Values estimated by a neural network for known or invented materials.

Zn5Pd4Ir (No. 123)
functional: ML-r²SCAN
interband ε_2 averaged over 800–2500 nm: 28